Surrogate-model predictions

Zr2InN(0001) deposited on AlGa3N4(010) [wurtzite (11-20)] was studied in surrogate r²SCAN+rVV10 (remark: this method failed a lab check: work of separation), where its work of separation equals 3.42 J/m².
K2S3(100) deposited on MgWO4(110) was studied in surrogate r²SCAN+rVV10, where its work of separation equals 0.56 J/m².
Within surrogate r²SCAN+rVV10, CuInS2(110) deposited on CaZrO3(100) is found to have a work of separation of 1.12 J/m².
Ta3N5(110) deposited on CaSb2O6(10-12) was studied in surrogate r²SCAN+rVV10, where its work of separation equals 1.43 J/m².
Within surrogate r²SCAN+rVV10, P-3m1 PdTe2(0001) on Cmce Ga(111) is found to have a work of separation of 1.04 J/m².
Er(10-10) deposited on ZrTe3(001) was studied in surrogate r²SCAN+rVV10, where its work of separation equals 2.16 J/m².
Within surrogate r²SCAN+rVV10, In(101) deposited on ZrPtGe(001) is found to have a work of separation of 2.23 J/m².
Ru(0001) on SnO2(100) (rutile structure) was studied in surrogate r²SCAN+rVV10 (remark: this method failed a lab check: a work of adhesion's change between two substrates), where its work of separation equals 2 J/m².